Surrogate-model predictions

- alpha-Al2O3, Li substituting for Al next to interstitial Co: estimated HSE06 (remark: shallow levels aren't counted) energy of the 0/-1 transition above the valence band top 4.42 eV
- monoclinic HfO2, C_Hf-Fe_Hf pair: estimated HSE06 (remark: shallow levels aren't counted) transition level above valence band (-1/-2) 3.19 eV
- α-quartz SiO2, Ga incorporated on the Si sublattice adjacent to an interstitial vanadium atom: ML-estimated HSE06 hybrid DFT (remark: shallow levels aren't counted) transition level above valence band (+2/+1) 0.12 eV